{"compound": "calcium sulfite (CaSO3)", "space_group": "P21/m, #11", "system": "(0 0 1) surface plane, from the bulk band edges", "method": "ML-r2SCAN meta-GGA", "ionization potential [eV]": 6.38}
{"compound": "iron(III) tantalate (FeTaO4)", "space_group": "Cmcm, #63", "system": "(0 0 1) surface plane, from the bulk band edges", "method": "ML-r2SCAN+U", "ionization potential [eV]": 6.77}
{"compound": "Cs2AuH5 (cesium gold hydride)", "space_group": "I4mm, #107", "system": "(1 0 0) surface plane, from the bulk band edges", "method": "ML-r2SCAN meta-GGA", "ionization potential [eV]": 4.36}
{"compound": "BaSn2S5 (barium tin sulfide)", "space_group": "Pccn, #56", "system": "(0 0 1) surface plane, from the bulk band edges", "method": "ML-r2SCAN+rVV10", "ionization potential [eV]": 5.77}
{"compound": "(1 0 0) Be3ZnB4Se6S4 surface", "space_group": "P-43m, #215", "system": "from the bulk band edges", "method": "ML-HSE06 hybrid DFT", "ionization potential [eV]": 6.45}
{"compound": "BaAu2Te2 (barium gold telluride)", "space_group": "I41/amd, #141", "system": "(1 0 3) surface plane, from the bulk band edges", "method": "ML-HSE06 hybrid DFT", "ionization potential [eV]": 5.21}
{"compound": "Ca3Ga2N4 (calcium gallium nitride)", "space_group": "C2/c, #15", "system": "(0 0 1) surface plane, from the bulk band edges", "method": "ML-r2SCAN meta-GGA", "ionization potential [eV]": 3.33}
{"compound": "Be3BPON4", "space_group": "P21", "system": "(10-1) surface, from the bulk band edges", "method": "ML-HSE06 hybrid DFT", "ionization potential [eV]": 7.34}
{"compound": "Cd2BaSi2O7", "space_group": "P-421m", "system": "(001) surface, from the bulk band edges", "method": "ML-HSE06 hybrid DFT", "ionization potential [eV]": 4.53}
{"compound": "lithium hydrogen difluoride (LiHF2)", "space_group": "Pnnm, #58", "system": "(0 0 1) surface plane, from the bulk band edges", "method": "ML-HSE06 hybrid DFT", "ionization potential [eV]": 10.23}
{"compound": "(21-34) SrPt(CO3)2 surface", "space_group": "R-3, #148", "system": "from the bulk band edges", "method": "ML-r2SCAN+U", "ionization potential [eV]": 5.68}
{"compound": "(0 0 1) SrAg2B4TeSe7 surface", "space_group": "P1, #1", "system": "from the bulk band edges", "method": "ML-r2SCAN meta-GGA", "ionization potential [eV]": 5.44}
{"compound": "Ca5As4P4", "space_group": "C2/m", "system": "(001) surface, from the bulk band edges", "method": "ML-r2SCAN+rVV10", "ionization potential [eV]": 3.95}
{"compound": "ZnSc2CrO6 (zinc scandium chromium oxide)", "space_group": "P21/c, #14", "system": "(0 1 0) surface plane, from the bulk band edges", "method": "ML-r2SCAN+U", "ionization potential [eV]": 5.97}
{"compound": "Na2CaPbO4 (sodium calcium lead oxide)", "space_group": "P2/m, #10", "system": "(1 0 0) surface plane, from the bulk band edges", "method": "ML-r2SCAN+U", "ionization potential [eV]": 5.09}
{"compound": "In2Se5 (indium selenide)", "space_group": "Cc, #9", "system": "(0 1 0) surface plane, from the bulk band edges", "method": "ML-r2SCAN+rVV10", "ionization potential [eV]": 5.59}
{"compound": "(1 0 1) SSe surface", "space_group": "P21/c, #14", "system": "from the bulk band edges", "method": "ML-r2SCAN+rVV10", "ionization potential [eV]": 5.60}
{"compound": "Sr3NdCoO6 (strontium neodymium cobalt oxide)", "space_group": "R-3c, #167", "system": "(01-12) surface plane, from the bulk band edges", "method": "ML-r2SCAN+U", "remark": "4f levels left out", "ionization potential [eV]": 3.80}
{"compound": "(0 0 1) AgAl3As2Se2 surface", "space_group": "P-4m2, #115", "system": "from the bulk band edges", "method": "ML-HSE06 hybrid DFT", "ionization potential [eV]": 5.38}
{"compound": "(1 0 1) Bi3O4Br surface", "space_group": "Pnna, #52", "system": "from the bulk band edges", "method": "ML-r2SCAN meta-GGA", "ionization potential [eV]": 6.10}
{"compound": "(1 0 1) TlDyI3Br surface", "space_group": "Pc, #7", "system": "from the bulk band edges", "method": "ML-HSE06 hybrid DFT", "remark": "4f levels left out", "ionization potential [eV]": 6.86}
{"compound": "(2 0 -1) CrTe2F10 surface", "space_group": "C2/c, #15", "system": "from the bulk band edges", "method": "ML-HSE06 hybrid DFT", "ionization potential [eV]": 7.84}
{"compound": "CsSbP2O7", "space_group": "C2", "system": "(10-1) surface, from the bulk band edges", "method": "ML-HSE06 hybrid DFT", "ionization potential [eV]": 7.26}
{"compound": "Ra8HfTi7O24 (radium hafnium titanium oxide)", "space_group": "I4mm, #107", "system": "(1 0 7) surface plane, from the bulk band edges", "method": "ML-r2SCAN meta-GGA", "ionization potential [eV]": 5.50}